Neural-network predictions for possibly hypothetical materials (not calculations):

an ML model of a learned potential run on amorphous SiO2-Ta2O5-SrO (18.9 mol% SrO and 11.1 mol% Ta2O5, balance SiO2) finished: specific mass = 3.74 g/cm^3
an ML model of a learned potential run on amorphous Si41Al40Ti19 oxide finished: specific mass = 2.66 g/cm^3